ML estimates for materials that may not exist (not simulated directly).

formula  functional  remark  electron barrier [eV]
RhSi/InAlAs$_2$(001) stack  ML-r2SCAN with HSE06 band edges  this method failed a lab check  0.6